ML-r2SCAN+rVV10 gives Pnma Cr3C(010) on P63/mcm Ti5Si3(10-10) a shortest nearest-neighbour distance across the interface of 2.31 Å.

ML-r2SCAN+rVV10 predicts that fcc Au(111)/trigonal SrZn₂P₂(0001) has a shortest nearest-neighbour distance across the interface of 2.52 Å.

ML-r2SCAN+rVV10 gives trigonal La₂O₂S(0001)/tetragonal CuGaS₂(101) a shortest nearest-neighbour distance across the interface of 1.88 Å.

ML-r2SCAN+rVV10 gives I-4 Zr3Te(110) on Fm-3m PbTe(110), fit 2 a shortest nearest-neighbour distance across the interface of 2.82 Å.

ML-r2SCAN+rVV10 gives Fm-3m TiC(100) on I4/mmm TiAl3(001) a shortest nearest-neighbour distance across the interface of 2.09 Å.

ML-r2SCAN+rVV10 predicts that Fm-3m Au(100) on R-3c AlF3(01-12) has a shortest nearest-neighbour distance across the interface of 2.70 Å.

ML-r2SCAN+rVV10 predicts that F-43m CdSe(110) on F-43m BN(110) has a shortest nearest-neighbour distance across the interface of 2.38 Å.

ML-r2SCAN+rVV10 predicts that rhombohedral LaCuO₃(112̄0)/hexagonal Zr₅Si₃(101̄0), coincidence cell 2 has a shortest nearest-neighbour distance across the interface of 1.95 Å.